Machine-learning estimates, not calculations

Crystal & Method & Remark & Work of separation [J/m²] \\
\hline
rhombohedral LaCuO$_{3}$(10$\bar{1}$4) on top of cubic Ge(110) & estimated r2SCAN+rVV10 & this method failed a lab check: work of separation & 2.99 \\